Task: estimate the ML-HSE06 + spin-orbit coupling result for the GaSb₀.₁₂₅As₀.₈₇₅/GaP₀.₅As₀.₅ interface grown on InP(001) (remark: this method failed a lab check).
Answer: Ec(GaAs₀.₅P₀.₅) - Ec(GaAs₀.₈₇₅Sb₀.₁₂₅) 0.28 eV